Estimates for ideal, clean interfaces

{"compound": "Pb(111) bonded to TiSi2(111) (C54 type)", "method": "ML-predicted r²SCAN+rVV10", "remark": "this method has passed no lab check, and failed one on pairs that react", "reversible work per unit area to separate the interface into two free surfaces [J/m2]": 0.97}
{"compound": "P21/m Nb2Se3(10-1) on I4/mmm Y2BiO2(103)", "method": "ML-predicted r²SCAN+rVV10", "work per unit area to separate the interface into two free surfaces [J/m2]": 0.79}